Learned estimates of DFT results for materials that may not exist:

Compound  Space group  Case  Theory  Remark  Result
Ta₂C(011̄1) (P3̄m1)/YTaO₄(010) (P2/c) Schottky contact  -  -  ML-r²SCAN+rVV10 with HSE06 band edges  this method failed a lab check  electron barrier 0.9 eV
Te₅₄Se₂₂Ge₁₇Hf₇ glass  -  -  ML-r²SCAN with HSE06's shift  a learned potential made the glass; this method failed a lab check  predicted Tauc gap 0.8 eV
junction between In₀.₈₇₅Al₀.₁₂₅As₀.₈₁₂₅Sb₀.₁₈₇₅ and In₀.₈₇₅Al₀.₁₂₅As₀.₅Sb₀.₅, pseudomorphic on GaSb(110)  -  -  ML-HSE06 with spin–orbit coupling  this method failed a lab check  electron barrier from the first layer into the second 0.3 eV
amorphous Ge45Si23Ta32  -  -  ML-r²SCAN+rVV10  a learned potential made the glass  Young's modulus 123 GPa
Tm2V7  C2/m  -  ML-r2SCAN meta-GGA  -  bulk modulus 84 GPa
SnTe(111) (Fm3̄m)/Cs₂SnCl₆(110) (Fm3̄m), coincidence cell 2  -  -  ML-r²SCAN+rVV10 with HSE06 band edges  -  valence offset (film less substrate) 3.9 eV
lithium tungstate-II  -  (310) surface  ML-r2SCAN meta-GGA  -  ionization energy 7.5 eV
orthorhombic Pr₂PtS₅  Pbam, orthorhombic  (081) surface, from the bulk band edges  ML-r²SCAN+rVV10  4f levels left out  ionization energy 5.2 eV